Machine-learning estimates, not calculations

{"compound": "ZrO2", "space_group": "P42/nmc", "system": "W migration by the interstitial mechanism, tetragonal, charge +1", "method": "estimated HSE06", "migration barrier [eV]": 1.9}
{"compound": "hexagonal La2O3", "system": "Li_La bound to a nearest-neighbour La vacancy in the -5 charge state", "method": "surrogate r2SCAN", "rate-limiting migration barrier [eV]": 1.28}
{"compound": "GaAs", "space_group": "F-43m", "system": "interstitial C, q = +2, zinc-blende", "method": "ML-estimated r2SCAN", "migration barrier [eV]": 1}
{"compound": "β-Ga2O3", "system": "Se interstitial with charge +6", "method": "ML-estimated r2SCAN", "energy barrier for diffusion (excluding formation) [eV]": 2.1}
{"compound": "zinc blende ZnTe", "space_group": "F-43m", "system": "interstitial vanadium diffusion, net charge 0", "method": "ML-DFT-r2SCAN", "migration barrier [eV]": 1.02}
{"compound": "GeO2", "system": "Cr in interstitial configuration in the +1 charge state, α-quartz", "method": "surrogate r2SCAN", "energy barrier for diffusion (excluding formation) [eV]": 0.34}
{"compound": "germanium", "system": "+2 state of Sn(Ge) diffusing via V(Ge)", "method": "ML-estimated HSE06", "migration barrier [eV]": 1.34}
{"compound": "LaAlO3", "system": "Se_int [+6], rhombohedral", "method": "ML-HSE06", "rate-limiting migration barrier [eV]": 3.25}
{"compound": "BeO", "space_group": "P63mc", "system": "Sr_int(+2), wurtzite", "method": "ML-r2SCAN", "migration energy [eV]": 1.43}
{"compound": "In2O3", "space_group": "Ia-3", "system": "As migration by the vacancy mechanism, bixbyite, on O's site, paired with a vacancy of O, charge -1", "method": "ML-HSE06", "activation energy for migration [eV]": 2.99}
{"compound": "silicon carbide", "space_group": "P6₃mc, hexagonal", "system": "vanadium diffusing interstitially, 4H, charge state 0", "method": "ML-estimated r2SCAN", "migration barrier [eV]": 2.73}
{"compound": "zinc-blende AlAs", "system": "interstitial Au with charge +1", "method": "ML-predicted r2SCAN", "migration barrier [eV]": 0.42}
{"compound": "zinc-blende CdTe", "system": "Be(Cd) diffusing via V(Cd) [-2]", "method": "ML-estimated r2SCAN", "activation energy for migration [eV]": 1.62}
{"compound": "fcc Pt", "system": "vacancy-mediated As_Pt (V_Pt partner)", "method": "estimated r2SCAN", "long-range migration barrier [eV]": 0.86}
{"compound": "Al2O3", "space_group": "R-3c", "system": "Na_Al–V_Al pair in the -5 charge state, corundum", "method": "estimated r2SCAN", "migration barrier [eV]": 2.46}
{"compound": "SnO", "system": "Cu_i in charge state +2, tetragonal", "method": "ML-HSE06", "migration energy [eV]": 0.64}
{"compound": "Sc2O3", "space_group": "Ia-3", "system": "Pd migration by the interstitial mechanism, bixbyite, charge +2", "method": "surrogate r2SCAN", "energy barrier for diffusion (excluding formation) [eV]": 1.91}
{"compound": "wurtzite GaN", "system": "+2 state of diffusing Cu interstitials", "method": "ML-estimated r2SCAN", "activation energy for migration [eV]": 0.89}
{"compound": "MgO", "space_group": "Fm-3m", "system": "interstitial Cu diffusion, rock-salt, charge +2", "method": "ML-r2SCAN", "kinetic barrier to long-range diffusion [eV]": 0.68}
{"compound": "wurtzite AlN", "system": "+2 state of Si_int", "method": "ML-r2SCAN", "migration enthalpy [eV]": 1.2}
{"compound": "fcc Rh", "system": "substitutional Nb on the Rh sublattice diffusing with a Rh vacancy", "method": "ML-r2SCAN", "kinetic barrier to long-range diffusion [eV]": 1.8}
{"compound": "GaP", "space_group": "F-43m", "system": "interstitial Co diffusion, zinc-blende, charge +2", "method": "estimated HSE06", "hopping barrier for long-range diffusion [eV]": 0.77}
{"compound": "TaC", "space_group": "Fm-3m", "system": "silver migration by the vacancy mechanism, rock-salt, on Ta's site, paired with a vacancy of Ta", "method": "estimated r2SCAN", "activation energy for migration [eV]": 4.42}
{"compound": "SrTiO3", "space_group": "I4/mcm", "system": "phosphorus hopping via vacancies, tetragonal, on O's site, paired with a vacancy of O, charge -1", "method": "ML-predicted r2SCAN", "migration barrier [eV]": 2.33}